Surrogate-model predictions

the cubic TbHg(110)/orthorhombic antiperovskite Ba3GeO(010) interface was studied in ML-r²SCAN+rVV10 (remark: this method failed a lab check: work of separation), where its interfacial work of separation equals 1.15 J m-2.
Within ML-r²SCAN+rVV10, the hexagonal MgB2(0001)/monoclinic TaTe2(20-1) interface is found to have an interfacial work of separation of 0.88 J m-2.
the hexagonal PtSn(10-10)/orthorhombic NiGe(001) interface was studied in ML-r²SCAN+rVV10, where its interfacial work of separation equals 2.44 J m-2.
Within ML-r²SCAN+rVV10, Pm-3m SrTl(100) on P4/nmm CaHCl(001) (remark: this method failed a lab check: work of separation) is found to have an interfacial work of separation of 0.27 J m-2.
Within ML-r²SCAN+rVV10, V(110) deposited on TaSi2(0001) (remark: this method has passed no lab check, and failed one on pairs that react) is found to have an interfacial work of separation of 5.54 J m-2.
Within ML-r²SCAN+rVV10, the FeSi-type PdGa(100)/hexagonal CaIn2P2(0001) interface (remark: this method failed a lab check: work of separation) is found to have an interfacial work of separation of 1.99 J m-2.
the hexagonal SrPd5(11-21)/hexagonal LiPd(10-10) interface was studied in ML-r²SCAN+rVV10, where its interfacial work of separation equals 2.62 J m-2.
Within ML-r²SCAN+rVV10, Ga(010) deposited on MoO2(010) (remark: this method has passed no lab check, and failed one on pairs that react) is found to have an interfacial work of separation of 1.36 J m-2.